ML estimates for materials that may not exist (not calculations):

Task: estimate the ML-DFT-HSE06 result for Ra5Pt5Se4S6 (Cmcm, No. 63).
Answer: electronic contribution to the dielectric constant 6.52

Task: estimate the ML model of a learned potential result for amorphous Ge0.14Si0.12Te0.74.
Answer: mass density (ρ) 4.98 g/cm^3

Task: estimate the ML-DFT-r2SCAN result for a (311)-oriented La2ReAl surface (Fm-3m, No. 225).
Answer: surface energy per unit area 0.80 J/m²

Task: estimate the ML-r2SCAN+rVV10 result for a (011)-oriented K4BaY6S12 surface (C2/m, No. 12).
Answer: IP 4.96 eV